Properties predicted by machine learning for real and hypothetical materials (not calculations):

1. Sr4Bi2Se in No. 142: ML-r²SCAN+rVV10 shifted to the HSE06 gap efficiency of an ideal solar cell 0.5 μm thick by direct absorption 24.9 %
2. Sr2MnTe2F2 in No. 115: ML-r²SCAN+rVV10 shifted to the HSE06 gap efficiency of an ideal solar cell 0.5 μm thick by direct absorption 3.4 %
3. Fr2TlYF6 in Immm: ML-r²SCAN+U shifted to the HSE06 gap efficiency of an ideal solar cell 0.5 μm thick by direct absorption 0.0 %
4. Ba2Ti4Be2AlN9 in No. 2: ML-r²SCAN shifted to the HSE06 gap efficiency of an ideal solar cell 0.5 μm thick by direct absorption 5.3 %
5. CuNiAlF6 in No. 163: ML-r²SCAN+U shifted to the HSE06 gap efficiency of an ideal solar cell 0.5 μm thick by direct absorption 2.9 %
6. K2PbP2O6 in No. 12: ML-r²SCAN shifted to the HSE06 gap efficiency of an ideal solar cell 0.5 μm thick by direct absorption 0.0 %
7. La9Sm4Cu3Ge2O37 in No. 19: ML-r²SCAN shifted to the HSE06 gap efficiency of an ideal solar cell 0.5 μm thick by direct absorption 18.5 %
8. K2MgAl4N4H20 in I41/a: ML-r²SCAN shifted to the HSE06 gap efficiency of an ideal solar cell 0.5 μm thick by direct absorption 0.1 %
9. Sc2Bi3AsO12 in C2: ML-r²SCAN shifted to the HSE06 gap efficiency of an ideal solar cell 0.5 μm thick by direct absorption 2.1 %
10. K3LaS3 in No. 36: ML-r²SCAN+rVV10 shifted to the HSE06 gap efficiency of an ideal solar cell 0.5 μm thick by direct absorption 0.6 %
11. Pm2SeS2 in No. 44: ML-r²SCAN shifted to the HSE06 gap efficiency of an ideal solar cell 0.5 μm thick by direct absorption 4.1 %
12. BaMgSe2 in No. 59: ML-r²SCAN+rVV10 shifted to the HSE06 gap efficiency of an ideal solar cell 0.5 μm thick by direct absorption 3.5 %
13. MnZrO4 in No. 12: ML-r²SCAN+U shifted to the HSE06 gap efficiency of an ideal solar cell 0.5 μm thick by direct absorption 1.8 %
14. BiInO3 in No. 14: ML-r²SCAN+rVV10 shifted to the HSE06 gap efficiency of an ideal solar cell 0.5 μm thick by direct absorption 0.2 %
15. SrMg2RuH8 in No. 160: ML-r²SCAN shifted to the HSE06 gap efficiency of an ideal solar cell 0.5 μm thick by direct absorption 0.0 %
16. Dy2ZrS5 in No. 62: ML-r²SCAN shifted to the HSE06 gap efficiency of an ideal solar cell 0.5 μm thick by direct absorption 11.4 %